Estimates, from a fitted model

BaLuCuSe$_{3}$ sample notes — ML-estimated direct gap should be 2.25 electron-volts.